All results below come from a machine-learned surrogate that estimates what the named method would give; none is a calculation or measurement. Some random noise has been added.

According to ML-HSE06, the complex binding energy (sum of the two neutral formation energies minus that of the neutral pair) for a single Ta interstitial paired with one Ti atom in an interstitial position at nearest-neighbour distance in bixbyite Y2O3 equals 1.3 eV.
With ML-r2SCAN+rVV10, the relaxed separation work (lower of the values for leaving the impurity on the film or on the substrate) for the TiN(001)-on-VB(101) (CrB structure) interface carrying 5.9e14 N atoms per square centimetre (remark: this method has passed no lab check, and failed one on pairs that react) is 3.3 J/m2.
With exchange and correlation described by ML-HSE06, the neutral complex binding energy for one Ag atom in an interstitial position and an interstitial Pd atom in adjacent positions in the SiGe (F-43m) lattice is 0.8 eV.
The ML-r2SCAN+rVV10 prediction for the work of separation of Zn(0001) on YF3(010) (β-YF3 structure) with 7.2e14 atoms/cm² of F between them (remark: this method failed a lab check: a work of adhesion's change between two substrates) is about 0.7 J/m².
This section concerns one Cu atom in an interstitial position located at the Ge(111)/TaGe2 boundary (remark: an idealized interface), whose solute segregation energy (energy with the dopant at its preferred interface site less that with it in the semiconductor) in ML-r2SCAN is -1.6 eV.
We report the ML-r2SCAN segregation energy per dopant atom for interstitial Nb at the interface between CaGe and Si(001) (remark: an idealized interface) as -1.1 eV.
The ML-HSE06 value of the neutral binding energy (referenced to the two isolated neutral defects, positive if pairing is favoured) for a defect pair in fluorite CaF2 with an interstitial N atom next to an extra Nb atom between lattice sites is 9.04 eV.
Note that the ML-r2SCAN relaxed separation energy per unit area for Tl(0001) on Ti2N(110) (anti-rutile structure) with O at 10.5 atoms per nm² between them (remark: not checked against measurements) is 0.5 J/m2.
At the ML-r2SCAN level, the best-site segregation energy for one Se atom in place of a host Si atom at the NiGa/SiGe(001) interface (remark: an idealized interface) is -1.6 eV.
The predicted segregation energy (minimum dopant energy over interface sites minus its energy within the semiconductor) for a single Na interstitial where Sc meets Ge(110) (remark: an idealized interface), using ML-r2SCAN, is about -1.3 eV.
